Estimates, from a fitted model

A: neodymium lutetium ruthenium oxide (NdLuRuO5) has an ML-estimated Knoop hardness of 8.5 GPa.